Estimates, from a fitted model

# ML-estimated polycrystalline bulk modulus [GPa]; ML-estimated formation enthalpy [eV/atom]; ML-estimated atomic volume Ω [Å³]; ML-estimated θ_D [K]; ML-estimated room-temperature thermal conductivity [W/(cm K)]
RhCoO3: 196, -1.12, 10.09, 450, 0.09
Co0.8Fe2.2O4: 182, -1.63, 10.43, 520, 0.08
Cr2SnS4: 66, -0.76, 18.88, 300, 0.017
Fe1.36Mg0.64SiO4: 138, -2.53, 10.52, 580, 0.029
TaB0.92Au0.08: 295, -0.72, 11.63, 510, 0.32
Bi2Se5Sr2: 43.2, -1.16, 29.2, 200, 0.008
SSb2: 38.7, -0.18, 26.7, 210, 0.014
Sc(FeB)2: 159, -0.54, 10.50, 630, 0.28
BeGa2Se4 (Fd-3m): 61, -0.82, 21.6, 290, 0.037
Sb7Se3: 45.5, -0.14, 28.4, 200, 0.011
Al3Sn7: 54, -0.05, 24.7, 240, 0.29
CaOs4As12: 142, -0.35, 18.25, 350, 0.036
Ga4SiC4 (P63mc): 155, 0.07, 12.33, 590, 0.10
Zr2.2Ni2Sn0.8: 147, -0.62, 17.18, 340, 0.11
Mn2SnC: 118, -0.10, 13.15, 350, 0.13
YFeSb3: 80, -0.52, 22.9, 260, 0.037